Machine-learning estimates, not calculations

estimated r2SCAN+rVV10 run on film of delafossite PtCoO2(01-12) on tetragonal Pt3Ge(211) finished: ideal work of separation = 2.1 J/m2
estimated r2SCAN+rVV10 run on film of stannite Cu2CdGeTe4(110) on cubic BaS(100) finished: ideal work of separation = 0.5 J/m2
estimated r2SCAN+rVV10 run on I4/mcm Co2B(101) on Pbca ZnSb(010) (remark: this method failed a lab check: work of separation) finished: ideal work of separation = 2.3 J/m2
estimated r2SCAN+rVV10 run on film of cubic HfN(100) on CsCl-type HoHg(111) finished: ideal work of separation = 2.1 J/m2
estimated r2SCAN+rVV10 run on film of cubic Pd3Sn(100) on trigonal Co2AlSi2(01-11) finished: ideal work of separation = 3.6 J/m2
estimated r2SCAN+rVV10 run on Ru(0001) in contact with W2C(101) (remark: this method has passed no lab check, and failed one on pairs that react) finished: ideal work of separation = 4.9 J/m2
estimated r2SCAN+rVV10 run on film of pyrite-type PdAs2(110) on rock-salt ThSe(100) finished: ideal work of separation = 1.9 J/m2
estimated r2SCAN+rVV10 run on P-4m2 InGaP2(001) [zincblende (100)] on Fm-3m LiF(100) finished: ideal work of separation = 0.4 J/m2
estimated r2SCAN+rVV10 run on film of hexagonal Ti2InN(10-10) on rhombohedral CuAlO2(01-12) (remark: this method failed a lab check: work of separation) finished: ideal work of separation = 0.8 J/m2
estimated r2SCAN+rVV10 run on film of L12 VRh3(110) on B2 TiTc(111) finished: ideal work of separation = 5.6 J/m2
estimated r2SCAN+rVV10 run on film of NaCl-type ThGe(100) on orthorhombic MoO3(100) (remark: this method failed a lab check: work of separation) finished: ideal work of separation = 1.5 J/m2
estimated r2SCAN+rVV10 run on Tl(0001) in contact with HfSi2(111) (remark: this method has passed no lab check, and failed one on pairs that react) finished: ideal work of separation = 1.2 J/m2
estimated r2SCAN+rVV10 run on P3121 Se(10-10) on C2/m ZnV2O6(10-1) finished: ideal work of separation = 0.3 J/m2
estimated r2SCAN+rVV10 run on film of L10 NbIr(100) on perovskite CaSnO3(001) (remark: this method failed a lab check: work of separation) finished: ideal work of separation = 3.7 J/m2
estimated r2SCAN+rVV10 run on film of AlB2-type YSi2(11-20) on tetragonal CdSnP2(110) (remark: this method failed a lab check: work of separation) finished: ideal work of separation = 0.9 J/m2
estimated r2SCAN+rVV10 run on film of trigonal IrGe4(10-11) on cubic LaMg2(100) finished: ideal work of separation = 2.6 J/m2
estimated r2SCAN+rVV10 run on film of hexagonal V2AlC(0001) on tetragonal PrOCl(001) (remark: this method failed a lab check: work of separation) finished: ideal work of separation = 0.9 J/m2
estimated r2SCAN+rVV10 run on film of hcp Os(0001) on orthorhombic TlAgTe(100) (remark: this method failed a lab check: work of separation) finished: ideal work of separation = 1.6 J/m2
estimated r2SCAN+rVV10 run on film of cubic LaRu2(110) on cubic NaCl(110) (remark: this method failed a lab check: work of separation) finished: ideal work of separation = 0.8 J/m2
estimated r2SCAN+rVV10 run on CuZn(110) in contact with MgTiO3(10−14) (remark: this method failed a lab check: a work of adhesion's change between two substrates) finished: ideal work of separation = 0.9 J/m2
estimated r2SCAN+rVV10 run on film of trigonal V6C5(0001) on rhombohedral InF3(0001) (remark: this method failed a lab check: work of separation) finished: ideal work of separation = 1.5 J/m2
estimated r2SCAN+rVV10 run on film of tetragonal MoSi2(001) on rhombohedral CaCN2(11-20) (remark: this method failed a lab check: work of separation) finished: ideal work of separation = 1.1 J/m2
estimated r2SCAN+rVV10 run on Fm-3m TiC(100) on Fm-3m Ac(111) finished: ideal work of separation = 2.1 J/m2
estimated r2SCAN+rVV10 run on F-43m GaP(100) on Pnma Cs2S(100) finished: ideal work of separation = 0.8 J/m2
estimated r2SCAN+rVV10 run on film of monoclinic InTaO4(010) on rhombohedral BaNiF6(10-10) finished: ideal work of separation = 0.6 J/m2
estimated r2SCAN+rVV10 run on P-62m Pd2Si(10-10) on Fm-3m AcH2(111) finished: ideal work of separation = 2.4 J/m2
estimated r2SCAN+rVV10 run on film of cubic ZrN(100) on cubic Mo3Ge(100) finished: ideal work of separation = 2.9 J/m2
estimated r2SCAN+rVV10 run on film of hexagonal Nb3Se4(10-10) on tetragonal CuAu(110) finished: ideal work of separation = 1.5 J/m2
estimated r2SCAN+rVV10 run on Fm-3m Ag(100) on C2/m CoGe(001) finished: ideal work of separation = 2.3 J/m2
estimated r2SCAN+rVV10 run on film of body-centered tetragonal In(101) on tetragonal CdZnTe2(100) [zincblende (110)] (remark: this method failed a lab check: work of separation) finished: ideal work of separation = 0.5 J/m2
estimated r2SCAN+rVV10 run on film of hexagonal WC(10-10) on defect chalcopyrite ZnIn2Se4(100) (remark: this method failed a lab check: work of separation) finished: ideal work of separation = 0.8 J/m2
estimated r2SCAN+rVV10 run on film of hexagonal Ta5N6(0001) on hexagonal Ti2AlC(0001) finished: ideal work of separation = 2.6 J/m2